## Cu(SbF6)2 (space group P-1)
ML-r2SCAN+rVV10 results
Poisson coefficient: 0.255

## Ag<sub>4</sub>Mo<sub>4</sub>As<sub>4</sub>SeS<sub>3</sub> (space group #64)
ML-r2SCAN+rVV10 results
Poisson coefficient: 0.329

## Ni-Cu compound Ni<sub>2</sub>Cu (space group #164)
ML-r²SCAN results
Poisson coefficient: 0.312

## Hf2ZrTaSiB4 (space group P-43m)
ML-r²SCAN results
Poisson coefficient: 0.197